Output of a DFT surrogate for real and hypothetical materials (not first-principles results).

crystal; space group; case; functional; lattice thermal conductivity (c) [W/(m K)]
Se₅TeW₃; #36; evaluated at temperature T = 300 K; ML-r2SCAN+rVV10; 1.87